Calculated results with some random noise added

We ran approximate HSE on Sn on Ga's site next to a vacancy of N in wurtzite GaN (P63mc) and found that its binding energy Eb ((Sn_Ga–V_N)²⁺ from Sn_Ga⁺ + V_N⁺, positive = bound) is 0.45 eV.
When La on Hf's site next to interstitial H in HfO2 (Pca21) is calculated with approximate HSE (remark: the host may rearrange around La_Hf–H_i(+2); the host may rearrange around La_Hf(+1)), the binding energy Eb ((La_Hf–Hᵢ)²⁺ from La_Hf⁺ + Hᵢ⁺, positive = bound) is -0.12 eV.
When interstitial H next to interstitial H in Si2N2O (Cmc21) is calculated with approximate HSE (remark: the host may rearrange around H_i–H_i(-2)), the binding energy Eb ((Hᵢ–Hᵢ)²⁻ from Hᵢ⁻ + Hᵢ⁻, positive = bound) is -0.42 eV.
When a pair made of substitutional niobium on the zirconium site and substitutional chlorine on the oxygen site (NbZr–ClO) in baddeleyite (ZrO₂) is calculated with approximate HSE, the (2+/+) thermodynamic transition level above the valence band edge is 3.5 eV.
We ran approximate HSE on In on Si's site next to Zn on Si's site in diamond cubic Si (Fd-3m) and found that its binding energy Eb ((In_Si–Zn_Si)⁻ from In_Si⁻ + Zn_Si⁰, positive = bound) is 1.83 eV.
When a pair made of substitutional magnesium on the gallium site and substitutional hafnium on the gallium site (MgGa–HfGa) in β-Ga₂O₃ is calculated with approximate HSE, the binding energy Eb ((Hf_Ga–Mg_Ga)⁰ from Hf_Ga⁺ + Mg_Ga⁻, positive = bound) is 0.31 eV.
We ran approximate HSE on a pair made of substitutional silicon on the aluminum site and substitutional hafnium on the aluminum site (SiAl–HfAl) in rhombohedral LaAlO₃ (R3̄c) and found that its binding energy Eb ((Hf_Al–Si_Al)²⁺ from Hf_Al⁺ + Si_Al⁺, positive = bound) is 0.02 eV.
We ran approximate HSE on a pair made of substitutional hafnium on the silicon site and substitutional hafnium on the silicon site (HfSi–HfSi) in β-Si₃N₄ and found that its binding energy Eb (EF at the VBM, positive = bound) is 0.09 eV.
We ran approximate HSE on a pair made of an oxygen-site vacancy and substitutional yttrium on the zirconium site (VO–YZr) in ordered Hf₀.₅Zr₀.₅O₂ (Pc) (alloy in an ordered configuration) (remark: the host may rearrange around Y_Zr(+1)) and found that its binding energy Eb (Fermi level at the host's own trapped hole's level, positive = bound) is 0.41 eV.
When interstitial oxygen (Oᵢ) diffusion in BN (P6₃/mmc) (hexagonal, charge state 0) is calculated with approximate r²SCAN, the Em in the (0 0 1) plane is 0.3 eV.
When a pair made of the hydrogen interstitial and the hydrogen interstitial (Hᵢ–Hᵢ) in alpha-Al₂O₃ is calculated with approximate HSE, the (0/2-) thermodynamic transition level above the valence band edge is 7.28 eV.
We ran approximate HSE on Sc on Si's site next to Si on C's site in 4H-SiC (P63mc) and found that its (3+/+) thermodynamic transition level above the valence band edge is 0.5 eV.
We ran approximate r²SCAN on the tellurium–vacancy pair moving on the arsenic sublattice in AlAs (F4̄3m) (zinc-blende, charge state +2) (remark: The guest and the vacancy have formal charges of one sign, so they may repel, and be kept together only by the definition) and found that its 3D migration barrier is 2.81 eV.
When a vacancy of Ge next to a vacancy of Si in zinc-blende SiGe (F-43m) (an ordered alloy) is calculated with approximate HSE (remark: v_Ge–v_Si(0) can rearrange into a lower defect; v_Ge–v_Si can rearrange into a lower defect; v_Ge(0) can rearrange into a lower defect), the binding energy Eb (neutral pair from neutral constituents, positive = bound) is 2.19 eV.
We ran approximate HSE on Mg on C's site next to O on C's site in C (Fd-3m) and found that its (-/2-) thermodynamic transition level above the valence band edge is 4 eV.
When a pair made of substitutional tungsten on the indium site and substitutional magnesium on the zinc site (WIn–MgZn) in InGaZnO₄ (P2/m) (alloy in an ordered configuration) is calculated with approximate HSE, the binding energy Eb (neutral pair from neutral constituents, positive = bound) is -0.22 eV.